Predictions of a model fitted to DFT for materials that may not exist

We ran ML-r2SCAN+rVV10 on C$_{10}$H$_{12}$As$_2$O$_4$Zn in #13 and found that its predicted slope of the minimum direct gap vs. ln(V/V$_0$) is 1.58 eV. When SnO2-terminated cubic perovskite-structured BaSnO$_3$ (001) covered by Y (0001) is calculated with ML-r2SCAN+rVV10 (remark: this method failed a lab check), the equilibrium contact angle is 2 °. When InZn$_3$K$_5$O$_9$ in #201 is calculated with ML-r2SCAN shifted to the HSE06 gap + spin-orbit coupling, the predicted absorption onset energy minus bandgap is 0.129 eV. We ran ML-r2SCAN on ScFePdPt in Pmmm and found that its maximum local spin magnetic moment μ$_{spin}$ within a sphere is 3.05 μB.